Ni<sub>3</sub>Zn<sub>6</sub>Al<sub>9</sub>Sc<sub>5</sub>Y (P2<sub>1</sub>/m)
functional: ML-DFT (r2SCAN)
density of states at the Fermi level: 0.40 per eV per atom

Mg<sub>5</sub>La<sub>4</sub>Sr (P4/mmm)
functional: ML-DFT (r2SCAN)
density of states at the Fermi level: 0.8 per eV per atom